Hg0.0625Mg0.9375Te/AlAs0.0625Sb0.9375 on In0.8125Al0.1875Sb(001); ML-HSE06 with spin–orbit coupling (remark: this method failed a lab check); hole barrier from the first layer into the second: -1.18 eV
In0.375Ga0.625As0.125Sb0.875/InSb0.1875P0.8125 interface, pseudomorphic on In0.8125Ga0.1875As(001); ML-HSE06 with spin–orbit coupling (remark: this method failed a lab check); hole barrier from the first layer into the second: 0.79 eV